formula & space group & theory & predicted electronic band gap [eV] \\
\hline
monoclinic LaMgZnAu$_2$ & #5 & ML-DFT-HSE06 & 0.0 \\
Sr2Ca2Ge19Bi4 & P31m & ML-DFT-HSE06 & 0.0 \\